# Machine-learning estimates for possibly hypothetical materials

| crystal | space group | method | result |
|---|---|---|---|
| Cs2LaSb4O12F | R-3 | ML-hybrid DFT (HSE06) | ε_∞ 2.96 |
| Ba3InO4F | I4/mcm | ML-hybrid DFT (HSE06) | ε_∞ 3.55 |
| GeSiAs2 | P63mc | ML-r²SCAN and r²SCAN+rVV10 | ε_∞ 9.3 |
| CaLaPoAt3 | Pmma | ML-hybrid DFT (HSE06) | ε_∞ 5.55 |
| In4OF11 | P4_2/m | ML-r²SCAN+U and HSE06 | ε_∞ 2.48 |
| Cs11La13N2O23 | Pm | ML-DFT (r2SCAN) | electronic contribution to the dielectric constant from r2SCAN 3.99 |
| BaB2S4 | Cccm | ML-hybrid DFT (HSE06) | ε_∞ 4.50 |
| CuZnW2O8 | P1 | ML-PBEsol+U | ε_∞ 5.67 |
| AuAsS4 | C2/m | ML-hybrid DFT (HSE06) | ε_∞ 8.0 |
| AcMnF7 | P2_1/c | ML-r²SCAN+U and HSE06 | ε_∞ 2.45 |
| HgScO2 | P6_3/mmc | ML-r²SCANh | ε_∞ 5.96 |
| NiSb2O6 | Pbcn | ML-HSE06, on the structure from r²SCAN | ε_∞ 4.08 |
| BaZnCoF7 | C2/c | ML-r²SCAN+U and HSE06 | ε_∞ 2.50 |
| AcZr2SbO8 | Pm | ML-hybrid DFT (HSE06) | ε_∞ 3.91 |
| Li5PaS5 | C2/m | ML-DFT (r2SCAN) | electronic contribution to the dielectric constant from r2SCAN 4.83 |
| NaVN2 | Pna2_1 | ML-DFT (r2SCAN) | electronic contribution to the dielectric constant from r2SCAN 7.34 |
| YGeF7 | P2_1/c | ML-DFT (r2SCAN) | ε_∞ 2.19 |
| ZrTeO3 | P21/m | ML-hybrid DFT (HSE06) | ε_∞ 5.40 |
| SrB2O4 | R-3c | ML-DFT (r2SCAN) | ε_∞ 2.54 |
| CdSr2O5 | Cmcm | ML-hybrid DFT (HSE06) | ε_∞ 3.17 |
| Na3VIn2Se9 | R-3m | ML-DFT (r2SCAN) | electronic contribution to the dielectric constant from r2SCAN 9.6 |
| Mn2CrO3(AsO4) | Cm | ML-hybrid DFT (HSE06) | ε_∞ 4.25 |
| CsPO2S | P2_1/c | ML-DFT (r2SCAN) | ε_∞ 2.66 |
| K3LuV2O8 | P-3m1 | ML-DFT (r2SCAN) | electronic contribution to the dielectric constant from r2SCAN 3.18 |
| Mg3Tm2Si6O18 | Cccm | ML-DFT (r2SCAN) | ε_∞ 2.62 |
| MgCd5Si6As12 | I-4 | ML-r²SCANh | ε_∞ 10.1 |
| AgCrSi2O6 | C2/c | ML-hybrid DFT (HSE06) | ε_∞ 3.46 |
| CaZnGeO4 | P6_3 | ML-DFT (r2SCAN) | electronic contribution to the dielectric constant from r2SCAN 3.17 |
| Ti5Cu6Sn2O20 | C2 | ML-DFT (r2SCAN) | electronic contribution to the dielectric constant from r2SCAN 6.15 |
| NaBi(ClO3)3(OH) | C2221 | ML-r²SCANh | ε_∞ 2.82 |
| ThGeS4 | I4_1/amd | ML-DFT (r2SCAN) | electronic contribution to the dielectric constant from r2SCAN 6.35 |
| Mg2Cr(AsO4)2 | P2_1/c | ML-hybrid DFT (HSE06) | ε_∞ 2.84 |